| compound | symmetry | case | method | remark | result |
|---|---|---|---|---|---|
| AuSn(10-10) on BeO(10-10) | - | - | ML-r2SCAN+rVV10 with HSE06 band edges | this method failed a lab check | φ_Bn 5.11 eV |
| triclinic C4H14Ta2O10Te2V2 | P-1 | - | ML-r2SCAN+U+rVV10 | without LO-TO splitting | highest optical phonon frequency at Γ 3375 1/cm |
| orthorhombic strontium yttrium telluride (SrY3Te4) | C222 | (031) face | ML-r2SCAN | - | work function φ 2.77 eV |
| amorphous Si14Sb4Se73Te9 | - | - | ML-r2SCAN+D3 | a learned potential made the glass | E_form -0.13 eV/atom |
| amorphous aluminum yttrium tantalum oxynitride (Y/(Al+Y+Ta) = 0.37, Ta/(Al+Y+Ta) = 0.14, N/(N+O) = 0.32) | - | - | ML-HSE06 | a learned potential made the glass | predicted electronic band gap taking tail states into account 3.90 eV |
| orthorhombic CdZrO3 (cadmium zirconate) | Pca21 | - | ML-r2SCANh | - | clamped-ion dielectric permittivity ε(∞) 4.52 |
| orthorhombic In6Ga17Sb9P16 | Cmmm | - | ML-GW (G0W0@r2SCAN) | - | predicted E_gap 1.10 eV |
| trigonal Sr3Cd2Te2S3 | P-3m1 | - | ML-B3LYP | without LO-TO splitting | highest optical phonon frequency at Γ 283 1/cm |
| monoclinic C10H16ClNO | P21 | - | ML-r2SCAN+rVV10 | - | formation energy from the elements -0.23 eV/atom |
| crystalline NiW in contact with Al2O3, interfacial oxygen 4.5 nm⁻² | - | - | ML-r2SCAN | a learned potential made the glass; this method failed a lab check | WF_eff 4.70 eV |
| tetragonal MgNb4GeC2 | I4/mmm | - | ML-r2SCAN | - | shear modulus μ 84 GPa |
| amorphous hafnium aluminum oxynitride (Al/(Hf+Al) = 0.08, N/(N+O) = 0.5) | - | - | ML-r2SCAN with HSE06's shift | a learned potential made the glass; this method failed a lab check | predicted optical band gap (Tauc) 3.26 eV |